Machine-learning estimates, not calculations

compound, space group, system, method, result
MgO, -, "+5 state of P_int, rock-salt", surrogate r2SCAN, migration barrier 3.17 eV
CdTe, F-43m, "Nb hopping via vacancies, zinc-blende, on Cd's site, paired with a vacancy of Cd, charge 0", ML-r2SCAN, diffusion barrier 1.43 eV
In2O3, -, "Se_O–V_O pair in the 0 charge state, bixbyite", surrogate r2SCAN, kinetic barrier to long-range diffusion 2.91 eV
SiO2, -, "-1 state of the Br interstitial, α-quartz", estimated HSE06, migration enthalpy 0.23 eV
LiTaO3, -, "interstitially diffusing S in the -2 charge state, rhombohedral", estimated HSE06, hopping barrier for long-range diffusion 1.08 eV
YF3, Pnma, "Cu migration by the interstitial mechanism, orthorhombic, charge +2", ML-HSE06, energy barrier for diffusion (excluding formation) 1.4 eV
anatase TiO2, -, P_O–V_O complex in charge state -1, ML-predicted HSE06, migration energy 2.9 eV
Ru, P63/mmc, "vacancy-mediated W diffusion, hcp, on Ru's site, paired with a vacancy of Ru", estimated r2SCAN, migration barrier 2.43 eV
HfSiO4, -, "interstitially diffusing Fe carrying total charge +2, zircon-type", ML-predicted r2SCAN, migration barrier 0.66 eV
fcc Au, -, Sc on Au moving with a neighbouring V_Au, ML-estimated r2SCAN, migration barrier 0.81 eV
hexagonal La2O3, -, Nb_La-V_La pair in the -1 charge state, ML-predicted HSE06, migration enthalpy 2.06 eV
LaAlO3, R-3c, "N migration by the interstitial mechanism, rhombohedral, charge -3", ML-predicted HSE06, migration barrier 1.76 eV
YOF, R-3m, "W on interstitial sites in charge state +6, rhombohedral", ML-predicted r2SCAN, migration barrier 2.74 eV
α-Al2O3, -, 0 state of mobile interstitial Te, ML-estimated r2SCAN, hopping barrier for long-range diffusion 1.72 eV
BN, P63/mmc, "Pd atom at an interstitial site [+2], hexagonal", ML-estimated r2SCAN, migration barrier 0.43 eV
4H-SiC, -, "vacancy-assisted Hf on C sites (with V_C), q = 0", surrogate r2SCAN, energy barrier for diffusion (excluding formation) 5.72 eV
cuprite Cu2O, -, interstitial Ga atom [+3], estimated HSE06, activation energy for migration 0.61 eV
SnO, P4/nmm, "interstitial Pd atoms in charge state +1, tetragonal", ML-estimated r2SCAN, diffusion barrier 0.6 eV
BAs, F-43m, "vacancy-mediated Ag diffusion, zinc-blende, on B's site, paired with a vacancy of B, charge +1", ML-predicted HSE06, activation energy for migration 3.46 eV
orthorhombic NiSi, -, Si-site Co with an adjacent Si vacancy, surrogate r2SCAN, energy barrier for diffusion (excluding formation) 1.74 eV
InGaAs2, -, "diffusing W interstitials with charge +4, ordered zinc-blende", ML-predicted r2SCAN, kinetic barrier to long-range diffusion 1.28 eV
W, Im-3m, "Bi_W + V_W complex, bcc", ML-r2SCAN, migration barrier 2.28 eV
GeO2, P3121, "Y migration by the interstitial mechanism, α-quartz, charge +3", estimated HSE06, energy barrier for diffusion (excluding formation) 0.54 eV
HfO2, Pca21, "interstitial Ag atom, q = +2, polar orthorhombic", ML-estimated r2SCAN, kinetic barrier to long-range diffusion 1.69 eV